Values estimated by a neural network:

We ran ML-DD-RSH-CAM with spin-orbit coupling on Ba(SCN)2 (C2/c, monoclinic) and found that its estimated bandgap is 6.9 eV.
We ran ML-r2SCAN with HSE06's shift on Sb19Te53S28 glass (remark: a learned potential made the glass; this method failed a lab check) and found that its estimated optical gap E_opt from Tauc extrapolation is 0.7 eV.
When antisite Te on the Cd sublattice (Te(Cd)) in Cd4Te3Se (P-43m, cubic) (in the growth that favours it most) is calculated with ML-r2SCAN+rVV10 with HSE06 band edges (remark: further charges may be stable), the defect formation energy E^f for a mid-gap Fermi level is 1.6 eV.
When Si0.53Al0.47O0.976N0.526 glass is calculated with ML-r2SCAN+rVV10 (remark: a learned potential made the glass), the mass density is 2.9 g/cm^3.
We ran ML-DFT (r2SCAN) on SrLu2O4(100) surface (Pnma, orthorhombic) (from the bulk band edges) and found that its ionisation energy is 3.6 eV.
When BaSr2As2(0001) surface (P-3m1, trigonal) is calculated with ML-DFT (r2SCAN), the ionisation energy is 2.8 eV.
We ran ML-DFT (r2SCAN) on YRhAuZn (F-43m) and found that its ω_p is 6.1 eV.
When Ba2HfZrBi4Te12 (R3) is calculated with ML-DFT (r2SCAN), the hole effective mass m_h* is 0.7 m_e.